ML estimates for known or invented materials (not simulated directly):

P in Co at 850 K by ML-r2SCAN → grain boundary segregation free energy -0.83 eV
Nb dissolved in Au at 800 K by ML-r2SCAN → grain boundary segregation free energy -0.19 eV
Te dissolved in Co at 900 K by ML-r2SCAN → grain boundary segregation free energy -0.83 eV
Tc dissolved in Al at 750 K by ML-r2SCAN → grain boundary segregation free energy -0.27 eV